{"formula": "Mg2SnGeP4", "sg": "I-4", "case": "Al on Sn's site", "xc": "ML-HSE06", "remark": "further charges may be stable", "ε(0/-) − Ev [eV]": 0.11}